Ca2Ba6As2Te5 (#166), neutral vacant tellurium site, tellurium chemical potential at its upper limit by ML-r²SCAN+rVV10 -> ΔE_f 4.50 eV
Rh5CoLa8 (#82) by ML-r2SCAN -> predicted band gap E_g 0.00 eV
GaAu3Cu4 (#71) by ML-r2SCAN -> electron-phonon resistivity at 300 K 7.1 micro-ohm cm
Pt15Hg4Sn3Cu8 (#55) by ML-r2SCAN -> K_0 181 GPa
Ba7Cd2Zn4Hf4O21 (P2) by ML-r2SCAN -> rigidity modulus 55 GPa
Al2As4O13 (#15) by ML-r²SCAN+U -> static dielectric constant ε_0 7.8
antimonene monolayer/Zn(10-10) by ML-r²SCAN+rVV10 -> unrelaxed separation energy per unit area 0.43 J/m^2
Ca15OsO16 (Cmmm) by ML-r2SCAN -> average electron effective mass 2.11 mₑ